Surrogate-model predictions

Within surrogate r²SCAN+rVV10, a Ta2AlC(0001)/KCuO2(110) stack (remark: this method failed a lab check: work of separation) is found to have a work of separation of 2.29 J/m².
a NiAl(110)/MnAl(001) stack was studied in surrogate r²SCAN+rVV10, where its work of separation equals 3.44 J/m².
a TiAlN2(001) [rock salt (100)]/ScNbO4(110) stack was studied in surrogate r²SCAN+rVV10 (remark: this method failed a lab check: work of separation), where its work of separation equals 1.86 J/m².
Within surrogate r²SCAN+rVV10, a TaB2(10-11)/TlI(010) stack (remark: this method failed a lab check: work of separation) is found to have a work of separation of 0.53 J/m².
Within surrogate r²SCAN+rVV10, an YH2(111)/ErMg(100) stack is found to have a work of separation of 1.56 J/m².
Within surrogate r²SCAN+rVV10, a Sb2Te(0001)/Ti2N(110) stack is found to have a work of separation of 2.77 J/m².
a CuS(0001)/CuAlSe2(101) stack was studied in surrogate r²SCAN+rVV10 (remark: this method failed a lab check: work of separation), where its work of separation equals 0.71 J/m².
Within surrogate r²SCAN+rVV10, a Ni3N(0001)/Cd(0001) stack is found to have a work of separation of 2.69 J/m².
a Ti2GaN(0001)/LaOF(101) stack was studied in surrogate r²SCAN+rVV10 (remark: this method failed a lab check: work of separation), where its work of separation equals 1.37 J/m².
Within surrogate r²SCAN+rVV10, a VIr3(110)/TmTl(110) stack is found to have a work of separation of 4.3 J/m².
Within surrogate r²SCAN+rVV10, a NbRh3(100)/NbAs2(20-1) stack is found to have a work of separation of 3.54 J/m².
a hexagonal C(0001)/PrOI(001) stack was studied in surrogate r²SCAN+rVV10 (remark: this method failed a lab check: work of separation), where its work of separation equals 0.25 J/m².
Within surrogate r²SCAN+rVV10, a VRh3(110)/Sb2Te2Se(0001) stack (remark: this method failed a lab check: work of separation) is found to have a work of separation of 1.91 J/m².
Within surrogate r²SCAN+rVV10, P21/c MoO2(10-1) on R-3 La4Ti3O12(0001) (remark: this method failed a lab check: work of separation) is found to have a work of separation of 1.06 J/m².
a ScAl3(100)/cubic ZrO2(110) stack was studied in surrogate r²SCAN+rVV10 (remark: this method failed a lab check: work of separation), where its work of separation equals 1.39 J/m².
Within surrogate r²SCAN+rVV10, a SrPd2(100)/tetragonal YSi2(001) stack is found to have a work of separation of 3.15 J/m².
an Ir(100)/K3Bi(10-10) stack was studied in surrogate r²SCAN+rVV10 (remark: this method failed a lab check: work of separation), where its work of separation equals 1.73 J/m².
Within surrogate r²SCAN+rVV10, an YAg(100)/TiAl(101) stack is found to have a work of separation of 2.73 J/m².
a TiH2(112)/TaC(100) stack was studied in surrogate r²SCAN+rVV10, where its work of separation equals 2.19 J/m².
Within surrogate r²SCAN+rVV10, Pd(111) on MgGa2O4(001) (spinel structure) (remark: this method failed a lab check: a work of adhesion's change between two substrates) is found to have a work of separation of 1.15 J/m².
a rhombohedral Al2O3(01-12)/HgCdO2(11-1) stack was studied in surrogate r²SCAN+rVV10, where its work of separation equals 1.77 J/m².
Within surrogate r²SCAN+rVV10, a Cu3TaTe4(100)/Ba2PbO4(001) stack is found to have a work of separation of 0.77 J/m².
a Ge(110)/Mg2NF(101) stack was studied in surrogate r²SCAN+rVV10, where its work of separation equals 1.06 J/m².
Pd(001) on RhSi(001) (FeSi structure) was studied in surrogate r²SCAN+rVV10 (remark: this method has passed no lab check, and failed one on pairs that react), where its work of separation equals 3.54 J/m².